Surrogate-model predictions

At the ML-HSE06 level, the first-neighbour pair formed by a single Ta atom replacing Cu and a single Ga atom replacing Cu in Cu2O [Pn-3m] shows a binding energy with pair and constituents neutral of -0.14 eV.
At the estimated r2SCAN level, Y on the Al site paired with a Al vacancy in Al (fcc) shows a migration barrier of 1.26 eV.
At the ML-estimated HSE06 level, the Ge_Al-Co_i complex in α-Al2O3 shows a binding energy when E_F lies at the valence band's top of -1.44 eV.
According to ML-HSE06, the first-neighbour pair formed by an interstitial Li atom and a single Ni interstitial in β-Ga2O3 has a stabilization energy of the pair in Li_i(+1) + Ni_i(+2) → Li_i–Ni_i(+3) of -0.63 eV.
According to ML-estimated hybrid DFT (HSE06), a vanadium interstitial defect adjacent to a substitutional Bi impurity in c-elemental silicon has a binding energy for (Bi_Si–vanadium_i)⁺ formed from Bi_Si⁺ + vanadium_i⁰ (positive means attraction) of 0.25 eV.
According to ML-HSE06, one La atom in place of a host Hf atom paired with W occupying one Si site at nearest-neighbour distance in zircon-type HfSiO4 has a binding energy for La_Hf(-1) + W_Si(-3) → La_Hf–W_Si(-4) of -0.65 eV.
At the ML-predicted r2SCAN level, diffusing I interstitials, q = -1 in WS2 (bulk 2H) shows a migration barrier of 0.93 eV.
At the ML-predicted HSE06 level, substitutional Ga on the P site in the first coordination shell of Hf occupying one In site in zinc-blende InP [F-43m] shows a Fermi-level-dependent binding energy at the conduction band's bottom of 0.83 eV.
According to estimated HSE06, a complex of substitutional Y on the Si site and the Mo-on-Si substitution at nearest-neighbour separation in Si2N2O [Cmc21] has a neutral binding energy of 2.12 eV.
According to estimated HSE06, a complex of Re substituting for Zn and an extra Cr atom between lattice sites at nearest-neighbour separation in zinc-blende ZnTe has a reaction energy gain for Re_Zn(0) + Cr_i(0) → Re_Zn–Cr_i(0) of 0.52 eV.
According to ML-estimated HSE06, the O_C-N_i complex in diamond (remark: shallow levels aren't counted) has a thermodynamic +1/0 level above the valence band of 1.8 eV.
According to ML-predicted HSE06, a nearest-neighbor pair of an oxygen interstitial and a scandium atom occupying a gallium site in InGaZnO4 [P2/m] (an ordered alloy) has an energy gain upon Sc_Ga(0) + O_i(+1) + h⁺ → Sc_Ga–O_i(+2) of 0.56 eV.
According to ML-HSE06, S substituting for O next to interstitial Fe in bixbyite In2O3 [Ia-3] has a binding energy (positive if they attract) (S_O(0) + Fe_i(+1) → S_O–Fe_i(+1)) of 0.11 eV.
According to estimated r2SCAN, the 0 state of Co on interstitial sites in GaP (zinc-blende) has an activation energy for migration of 0.39 eV.
According to ML-predicted HSE06, a complex of Cl at a site normally held by N and one Sc atom in place of a host Ga atom at nearest-neighbour separation in wurtzite GaN [P63mc] (remark: shallow levels aren't counted) has an energy of the +2/0 transition above the valence band top of 3.01 eV.
According to ML-estimated r2SCAN, Ti substituting Ge and migrating via a Ge vacancy [-2] in Ge (diamond-cubic) has a migration energy of 1.34 eV.
At the surrogate HSE06 level, a complex of Hf replacing a Sr atom and Ta replacing a Ti atom in tetragonal SrTiO3 shows a Fermi-level-dependent binding energy at the conduction band's bottom of -0.02 eV.
At the ML-HSE06 level, substitutional Zn on the Si sublattice paired with the Si vacancy in alpha-quartz SiO2 [P3221] shows a reaction energy gain for Zn_Si(-1) + v_Si(0) → Zn_Si–v_Si(-1) of 2.15 eV.
At the estimated HSE06 level, a nearest-neighbor pair of a Ni_i interstitial and interstitial N in wurtzite AlN shows an association energy for N_i(-3) + Ni_i(0) → N_i–Ni_i(-3) of 1.09 eV.
According to surrogate HSE06, the P_N-H_i complex in β-Si3N4 has a complex binding energy with E_F at mid-gap of 0.4 eV.
At the ML-HSE06 level, Zn on Be's site next to interstitial Fe in wurtzite BeO shows a complex binding energy for total charge -4 of -0.05 eV.
According to ML-HSE06, B on La's site next to S on O's site in hexagonal La2O3 [P-3m1] (remark: shallow levels aren't counted) has a +4/+2 ionization level above the VBM of 1.9 eV.
According to ML-HSE06, the nearest-neighbour pair of interstitial Cr and one As atom in place of a host O atom in rhombohedral LaAlO3 has a binding energy (positive if they attract) (Fermi level at mid-gap) of 1.29 eV.
At the ML-HSE06 level, a Cu interstitial beside a B atom occupying a Zr site in Hf0.5Zr0.5O2 in hafnia's polar orthorhombic form, with Hf and Zr in alternate (001) planes (remark: shallow levels aren't counted) shows a (+3/+2) level measured from the valence band maximum of 0.51 eV.
At the surrogate r2SCAN level, mobile interstitial W carrying total charge +1 in ZnSe (zinc-blende) shows an activation energy for migration of 0.88 eV.
According to estimated HSE06, a nearest-neighbor pair of an iron atom at an interstitial site and interstitial iron in zinc-blende CdTe has a binding energy (positive if they attract) (between neutral defects) of 0.27 eV.
According to ML-estimated HSE06, the B_C-N_i complex in 4H-SiC (remark: shallow levels aren't counted) has a +3/+2 level, VBM-referenced of 0.16 eV.
At the ML-r2SCAN level, Ag substituting Ti and migrating via a Ti vacancy [-6] in TiO2 [P42/mnm] (rutile) shows a hopping barrier for long-range diffusion of 1.67 eV.
At the surrogate HSE06 level, In at a site normally held by Hf next to the H_i defect in polar orthorhombic HfO2 [Pca21] shows a complex binding energy, In_Hf(-1) + H_i(-1) → In_Hf–H_i(-2) of 0.06 eV.
At the ML-r2SCAN level, the -1 state of mobile interstitial Si in AlAs [F-43m] (zinc-blende) shows a migration barrier of 0.93 eV.
According to estimated HSE06, a complex of a Mg atom occupying a Zn site and substitutional Ti on the Zn sublattice in wurtzite ZnO [P63mc] has a binding energy (attraction positive) for Mg_Zn(0) + Ti_Zn(+1) → Mg_Zn–Ti_Zn(+1) of -0.01 eV.
According to estimated HSE06, the Al-on-Y substitution and C on the O sublattice side by side in cubic Y2O3 [Ia-3] (remark: shallow levels aren't counted) has a ε(-1/-2) referenced to the valence band edge of 4 eV.